Predictions of a model fitted to DFT.

crystal & symmetry & system & theory & lattice thermal conductivity (kL) [W/(m K)] \\
\hline
FeSc2Se4 & No. 8 & T = 300 K & ML-r2SCAN & 2.53 \\
Cs2MnSnO4 & Fddd & at 300 K & ML-r2SCAN+rVV10 & 1.05 \\
SrCaBi2As2O10 & No. 11 & T = 300 K & ML-r2SCAN & 1.40 \\
Al2GeSe & Pna21 & at 300 K & ML-r2SCAN & 18.7 \\